Estimates, from a fitted model

For each compound: ML-estimated coefficient of linear thermal expansion [10⁻⁶/K]; ML-estimated shear modulus μ [GPa]; ML-estimated incompressibility [GPa]
Pr2Cu3S6 (Pnnm) = 13.8 34.1 77
Cs2Zr0.95Hf0.05O3 = 19.7 20.5 47.3
Gd4Al2O9 = 7.9 65 128
ZnTeO4 = 7.3 73 162
SmN0.039Ni0.741Bi2.08 = 14.5 29.5 74
MgZrAs2 = 11.6 48.5 79
Ni6P5 = 11.8 70 165
SrPd1.8Ru0.2As2 = 18.3 36.3 84
FeSi2HO6 = 7.8 48.7 76
Al0.36Sc0.64N = 7.6 136 194
Be12Pt = 10.3 118 142
In6SnO10 = 9.5 54 161
ZnO0.2Se0.8 (F-43m) = 8.1 30.1 75
Ti6Sn2B = 10.2 71 128
MoRu (Pmma) = 7.7 116 287
Ca3Ti6Al2O18 = 9.1 79 150